Machine-learning estimates for known or invented materials.

Formula  Space group  Method  Hole effective mass [mₑ]
LiO₄Pb₂Sb  Pmmn, No. 59  ML-r²SCAN+rVV10  1.25
Al₄AsP₃  P-43m, No. 215  ML-r²SCAN+rVV10  0.60
C₆H₆N₉Ag₃O₃  P-62c, No. 190  ML-r²SCAN+rVV10  3.8
GaNiSb2S3O3  C2/c  ML-r²SCAN+U  2.37
MoNa₂O₁₂Te₄  P-4m2, No. 115  ML-r2SCAN meta-GGA  3.4
Ge₂₈H₂₈N₂O₄  P-1, No. 2  ML-r²SCAN+rVV10  1.43
C₉H₁₄N₂O₆  P2₁, No. 4  ML-r²SCAN+rVV10  10.2
Si16H16Cl2N4  P-1  ML-r²SCAN+rVV10  1.82